Estimated by a model fitted to DFT

## Fd-3m Fe3O4(110) on Fd-3m ZnAl2O4(110)
estimated r2SCAN+rVV10 results
remark: this method failed a lab check: work of separation
work of separation: 4.11 J/m²

## cubic LaPt₂(100)/rock-salt LiH(100) interface
estimated r2SCAN+rVV10 results
remark: this method failed a lab check: work of separation
work of separation: 1.46 J/m²

## P63/mmc Re(0001) on Pm-3m ScPt3(111)
estimated r2SCAN+rVV10 results
work of separation: 5.11 J/m²

## Na(110) deposited on MnP-structured IrSi(011)
estimated r2SCAN+rVV10 results
remark: this method has passed no lab check, and failed one on pairs that react
work of separation: 1.64 J/m²

## hexagonal LaZn₅(0001)/cubic ScSe(100) interface
estimated r2SCAN+rVV10 results
work of separation: 1.36 J/m²

## C15 ZrW₂(110)/cubic CdTe(110) interface
estimated r2SCAN+rVV10 results
remark: this method failed a lab check: work of separation
work of separation: 2.19 J/m²

## rhombohedral PdCoO₂(0001)/cubic TmAu(100) interface
estimated r2SCAN+rVV10 results
work of separation: 5.58 J/m²

## Pm-3m TbMg(110) on Fm-3m CaF2(110)
estimated r2SCAN+rVV10 results
remark: this method failed a lab check: work of separation
work of separation: 0.96 J/m²